- (118) tetragonal Al3Co2Mn surface (P4/mmm, No. 123): ML-r2SCAN mean in-plane tensile surface stress 1.48 N/m
- rhombohedral Ga2Mg3Se6 (R3, No. 146): ML-r2SCAN and r2SCAN+rVV10 maximum polar-mode LO frequency ωLO 348 cm-1
- cubic TiSi2O4 (Fd-3m, No. 227): ML-PBEsol+U total infrared intensity 8533 km/mol
- hexagonal Ca5As3F (P63/mcm, No. 193): ML-HSE06 reflectance in the transparent region below the gap 0.227
- monoclinic FePbGe2O6 (C2/c, No. 15): ML-r2SCAN+U elastic stiffness constant C13 69 GPa
- monoclinic WYN3 (C2/c, No. 15): ML-r2SCAN calculated density 6.86 g cm⁻³
- double perovskite RuTmBa2O6: ML-HSE06 index of refraction (n) 2.24
- (0001) rhombohedral MgCu2Te2 surface (R-3m, No. 166), from the bulk band edges: ML-r2SCAN conduction band minimum below the vacuum level 3.54 eV
- Fe2GeZn (Cmm2): ML-r2SCAN electrical resistivity times electron mean free path (ρ·λ) for transport along the best axis 13.8 ×10⁻¹⁶ Ω m²
- tetragonal InRh3La2Ge4 (P-4m2, No. 115): ML-r2SCAN average interband contribution to Im(ε) in the 800–2500 nm range 30.1
- monoclinic RuCoSb4 (P2/m, No. 10): ML-GW (G₀W₀@r2SCAN) predicted energy gap including spin-orbit interaction 0.31 eV
- Ba3Pt4In4 (Immm): ML-r2SCAN E_coh with spin-orbit coupling 4.03 eV/atom